These calculated values have been blurred a little, so none is exact

Crystal	Symmetry	System	Functional	Remark	Result
α-Al2O3	-	Cl at a site normally held by O directly beside substitutional C on the O site	approximate HSE06	C_O–Cl_O(+5) may not be converged; C_O–Cl_O(+4) may not be converged; the host may rearrange around C_O–Cl_O(+4); the host may rearrange around C_O–Cl_O(+5)	energy of the +5/+4 transition above the valence band top 0.9 eV
monoclinic HfO2	-	V_Hf vacancy beside tungsten on the hafnium site	approximate HSE06	W_Hf–v_Hf(-4) may not be converged; W_Hf–v_Hf can rearrange into a lower defect; v_Hf(-4) may not be converged	binding energy of the complex formed via W_Hf(0) + v_Hf(-4) → W_Hf–v_Hf(-4) 0.51 eV
diamond cubic Si	Fd-3m	interstitial F next to interstitial F	approximate HSE06	-	pair binding energy for a Fermi level at the valence band's top -0.23 eV